ML-r2SCAN gives BaCu3Se3 (space group R-3) a states at Fermi level of 0.6 per eV per atom.
ML-r2SCAN gives Mg4ScAlSnPt (space group P3m1) a universal anisotropy index of 0.4.
ML-r²SCAN+rVV10 predicts that Al(111) on MoB2(10−14) (rhombohedral MoB2 structure) (remark: this method failed a lab check) has a contact angle of 1 degrees.
ML-r2SCAN gives Ga9In4Zn5Nd3Ca3 (space group Ima2, No. 46) a lowest plasmon of 13 eV.
ML-r²SCAN+rVV10 gives Cu3Sn(001) deposited on MnAs(10-11), coincidence cell 2 a contact potential of 1.0 eV.
ML-r2SCAN gives Rb2C2 (space group P-62m) a volume of 28 Å³/atom.
ML-r2SCAN predicts that Be3SiO5 (space group Pbcn, No. 60) has a hole density of states mass of 5 m_e.
ML-r2SCAN predicts that LiBiZrS4 (lithium bismuth zirconium sulfide) (space group Imma, No. 74) (at 300 K) has a median speed (heat carriers) of 2.1 km/s.